# Learned estimates of DFT results for possibly hypothetical materials (not simulated directly)

ML-r2SCAN+rVV10 run on amorphous La90Mo10 oxide (remark: a learned potential made the glass) finished: formation energy E_f = -3.52 eV/atom
ML-r2SCAN+rVV10 run on Sc/Si-doped HfO2 glass (11 cation % Sc and 7 cation % Si) (remark: a learned potential made the glass) finished: formation energy E_f = -3.69 eV/atom
ML-r2SCAN+rVV10 run on titanium-hafnium-selenium glass (28 at.% Ti, 14 at.% Hf and 58 at.% Se) (remark: a learned potential made the glass) finished: formation energy E_f = -1.21 eV/atom
ML-DFT-r2SCAN run on glassy iron-zirconium-boron (49 at.% Fe, 24 at.% Zr and 27 at.% B) (remark: a learned potential made the glass) finished: formation energy E_f = -0.12 eV/atom
ML-r2SCAN+rVV10 run on amorphous Al85Co15 oxide (remark: a learned potential made the glass) finished: formation energy E_f = -3.04 eV/atom
ML-DFT-r2SCAN run on glassy copper-carbon (64 at.% Cu and 36 at.% C) (remark: a learned potential made the glass) finished: formation energy E_f = 0.40 eV/atom
ML-r2SCAN+rVV10 run on amorphous P58Hf30Si12 oxide (remark: a learned potential made the glass) finished: formation energy E_f = -2.84 eV/atom
ML-r2SCAN+rVV10 run on Ga/Ti-doped Ta2O5 glass (16 cation % Ga and 7 cation % Ti) (remark: a learned potential made the glass) finished: formation energy E_f = -2.91 eV/atom
ML-DFT-r2SCAN run on amorphous Zr59Hf15Fe26 (remark: a learned potential made the glass) finished: formation energy E_f = 0.09 eV/atom
ML-r2SCAN+rVV10 run on Hf-doped SrO glass (17 cation % Hf) (remark: a learned potential made the glass) finished: formation energy E_f = -3.16 eV/atom
ML-r2SCAN+rVV10 run on Si22.1Al10.9Mg3.3O63.8 glass (remark: a learned potential made the glass) finished: formation energy E_f = -3.02 eV/atom
ML-DFT-r2SCAN run on glassy tantalum-copper-germanium (76 at.% Ta, 4 at.% Cu and 20 at.% Ge) (remark: a learned potential made the glass) finished: formation energy E_f = -0.02 eV/atom
ML-r2SCAN+rVV10 run on Al15.8Si15.4Hf8.3O39.3N21.2 glass (remark: a learned potential made the glass) finished: formation energy E_f = -2.49 eV/atom
ML-r2SCAN+rVV10 run on Te/La-doped Al2O3 glass (14 cation % Te and 8 cation % La) (remark: a learned potential made the glass) finished: formation energy E_f = -2.96 eV/atom
ML-r2SCAN+rVV10 run on Hf31.3Si3.5O56.8N8.5 glass (remark: a learned potential made the glass) finished: formation energy E_f = -3.37 eV/atom
ML-r2SCAN+rVV10 run on In26.4Si8.7Zr2.6O62.3 glass (remark: a learned potential made the glass) finished: formation energy E_f = -2.22 eV/atom